formula  symmetry  functional  remark  predicted band gap [eV]
Sr10Tm4Sb2Se10S3  P1, #1  ML-HSE06 hybrid DFT  4f levels left out  1.48
La2H2Br3Cl  P3m1  ML-HSE06 hybrid DFT  -  4.98
Ac2TeS2  P-3m1, #164  ML-HSE06 hybrid DFT  -  2.92
Na2Mg2FeCoC4  Ibam, #72  ML-HSE06 hybrid DFT  -  0.00
Y3MnGe3  C2/m, #12  ML-HSE06 hybrid DFT  -  0.00
CaSc2F8  I-42m, #121  ML-HSE06 hybrid DFT  -  8.89
Nb14Ni7Pd5S44  I4/mmm, #139  ML-HSE06 hybrid DFT  -  0.00
AgIn7Ga2  I4/mmm, #139  ML-HSE06 hybrid DFT  -  0.00